formula  space group  case  theory  result
Sm4Si2O7S3  I4_1/amd  T = 300 K  ML-r²SCAN  isotopically pure lattice thermal conductivity 1.41 W/(m K)
Cd2AsI  P-4m2  -  ML-r2SCAN+rVV10  mean lattice thermal conductivity with one isotope of each element at 300 K by the Boltzmann equation in r2SCAN 0.90 W/(m K)